Rough figures, taken from calculations and perturbed at random.

The approximate HSE06 result for the metastable double acceptor level (2-/-) above E_v of the Al_Ga–O_i complex in IGZO (InGaZnO4) (P2/m, alloy with ordered site occupancy) is about 2.47 eV.
The metastable triple acceptor level (3-/2-) above E_v obtained with approximate HSE06 for the Al_Hf–V_O complex in ferroelectric orthorhombic hafnium oxide is about 5.50 eV.
The approximate HSE06 metastable triple acceptor level (3-/2-) above E_v for the Si_Hf–V_Hf complex in ferroelectric orthorhombic hafnium oxide (remark: the host may rearrange around Si_Hf–v_Hf(-2)) is about 2.93 eV.
The table lists the approximate r2SCAN metastable transition level (4-/3-) above E_v for the Ti_Hf–H_i complex in polar orthorhombic hafnium oxide (Pca2_1) as about 4.90 eV.
Applied to the Ge_Zr–V_Zr complex in monoclinic zirconia (P2_1/c) (remark: Ge_Zr–v_Zr(-4) may not be converged), approximate HSE06 gives the metastable transition level (5-/4-) above E_v as 4.82 eV.
Here the metastable triple acceptor level (3-/2-) above E_v for the Sn_Si–V_Si complex in quartz (silica) (P3_221) (remark: Sn_Si–v_Si(-2) can rearrange into a lower defect; Sn_Si–v_Si(-2) may not be converged; Sn_Si–v_Si can rearrange into a lower defect) is given by approximate HSE06 as 5.92 eV.
With exchange and correlation described by approximate HSE06, the metastable donor level (0/+) above E_v for the Hf_In–O_i complex in cubic indium oxide is about 2.9 eV.
The entry for the C_O–Li_i complex in monoclinic hafnium oxide (P2_1/c) records the approximate HSE06 metastable triple donor level (2+/3+) above E_v as about 3.04 eV.
